BaTa4Nb2Pd3C11 (P3m1); ML-r2SCAN; enthalpy of formation: -0.25 eV/atom
monoclinic Zr7Sn4 (C2/m); ML-r2SCAN; enthalpy of formation: -0.57 eV/atom
orthorhombic Nb7ZnGe4Ir12 (Pmma); ML-r2SCAN; enthalpy of formation: -0.54 eV/atom
In3Ga9Sc2 (Immm); ML-r2SCAN; enthalpy of formation: -0.19 eV/atom
monoclinic CH6N6O (P2_1/c); ML-r2SCAN+rVV10; enthalpy of formation: -0.18 eV/atom
HfMgZn9As6 (Cm); ML-r2SCAN; enthalpy of formation: -0.27 eV/atom
monoclinic C4H5N3S (P2_1/c); ML-r2SCAN+rVV10; enthalpy of formation: -0.02 eV/atom
tetragonal Ba2Bi4AgIn3 (P-4m2); ML-r2SCAN; enthalpy of formation: -0.48 eV/atom
rhombohedral Zr9Ni8N3 (R-3); ML-r2SCAN; enthalpy of formation: -0.84 eV/atom
cubic LiP64 (P-43m); ML-r2SCAN; enthalpy of formation: -0.02 eV/atom
monoclinic PtP (P2_1/c); ML-r2SCAN; enthalpy of formation: -0.56 eV/atom
rhombohedral AgCu8Se6 (R-3); ML-r2SCAN; enthalpy of formation: -0.15 eV/atom
CsSr4O4 (I41/amd); ML-r2SCAN; enthalpy of formation: -2.45 eV/atom
Y2Cu3Ga (P-1); ML-r2SCAN; enthalpy of formation: -0.36 eV/atom
cubic Cs2MnPbCl6 (Fm-3m); ML-r2SCAN+rVV10; enthalpy of formation: -1.90 eV/atom
tetragonal Cs3Rb3BiIrS2 (P4/nmm); ML-r2SCAN; enthalpy of formation: -0.76 eV/atom